At the ML-RPBE level, the (211) surface of tetragonal Sn₂ZnHo₂ (space group #127) shows an Ead of O using RPBE of -2.27 eV. At the ML-r²SCAN level, 70.1SiO₂·26.6La₂O₃·3.2Y₂O₃ glass (remark: a learned potential made the glass) shows a formation energy E_f of -3.34 eV per atom. According to ML-r²SCAN, As dissolved in Al at 850 K has a ΔG_seg at grain boundaries of -0.46 eV. According to ML-r²SCAN, the diamond(100)–ScIr interface has an interface energy of 3.45 J/m^2. At the ML-HSE06 level, tetragonal ZnBAlTe₄ (space group #82) shows a high-frequency dielectric constant ε∞ of 7.88. According to ML-r²SCAN, the (10-12) surface of ZrTi2N3 (space group P-3m1) has a work function Φ of 2.45 eV. According to ML-r²SCAN, the (001) surface of monoclinic Cu₂Pd₅La₄ (space group #10) has a γ_surf of 0.99 J/m^2. According to ML-r²SCAN with HSE06 band edges, substitutional Sc on the Y site in orthorhombic YSi₃N₅ (space group #19) (optimal growth conditions for forming the defect) (remark: further charges may be stable) has an E_form (EF at midgap) of 1.13 eV. According to ML-r²SCAN+rVV10 with HSE06 band edges, Cr(110) in contact with TiO2-terminated BaTiO₃(001) (cubic perovskite type) has an electron barrier height of -0.16 eV. At the ML-HSE06+SOC level, SiGe (Ge fraction 0.6875)/SiGe (Ge fraction 0.625), (110) orientation, at the in-plane lattice constant of Si (remark: this method failed a lab check) shows a CBO (Si₀.₃₇₅Ge₀.₆₂₅ − Si₀.₃₁₂₅Ge₀.₆₈₇₅) of 0.00 eV. According to ML-r²SCAN, rhombohedral WNb₃Zr₂ (space group #166) has a Drude plasma frequency of 4.38 eV. According to ML-r²SCAN, PtSr on amorphous SiO2 (remark: a learned potential made the glass) has a work per unit area to separate the interface without relaxation of 1.69 J/m^2. At the ML-r²SCAN level, the (111) surface of rhombohedral BaZn₂SiAu₁₂ (space group #148) shows a γ_surf of 0.77 J/m^2. At the ML-r²SCAN level, Zn2CoCu7Ni14Rh24 (space group C2/m) shows an E_f of -0.02 eV per atom. At the ML-r²SCAN level, Si₀.₅₇Al₀.₄₃O₁.₁₆₉N₀.₄₁₁ glass (remark: a learned potential made the glass) shows a formation energy E_f of -2.44 eV per atom. At the ML-r²SCAN+rVV10 with HSE06 band edges level, Zn(0001) on LaInO3(001) (orthorhombic perovskite structure) shows an electron barrier height of 1.38 eV. According to ML-r²SCAN with HSE06 band edges, Mg on Al's site in Al2SiO5 (space group Pnnm) (in the growth that favours it most) (remark: further charges may be stable) has an E_form (EF at midgap) of -0.07 eV. According to ML-r²SCAN, ZrSi on N-terminated diamond(110) has an interface energy of 4.63 J/m^2. At the ML-r²SCAN level, Li5AlO4 (space group Pbca) (temperature: 300) shows an average LTC at 300 K excluding isotope scattering, from r2SCAN Boltzmann transport calculations of 7.4 W/m-K. At the ML-r²SCAN with hybrid band edges level, the a-Dy₀.₇Zr₀.₃O₁.₄₁N₀.₁₆/1L MoTe₂ heterojunction (remark: a learned potential made the glass; this method failed a lab check; 4f levels left out) shows a conduction band offset (CBO, barrier for electrons) of 2.54 eV. According to ML-r²SCAN, CsLi3Be2Sn2Te8 (space group C2/c) has an electron effective mass m* of 0.68 m₀. At the ML-HSE06 level, tetragonal Mg₂Sr₂KO₂F₅ (space group #139) shows a predicted energy band gap of 5.32 eV. According to ML-r²SCAN, a neutral N vacancy in AlNb5N8 (space group I-4) (N-rich) has a formation enthalpy of 1.77 eV. According to ML-r²SCAN, K2V4O10(SeO3) (space group P1) has a hole effective mass of 10.8 m₀.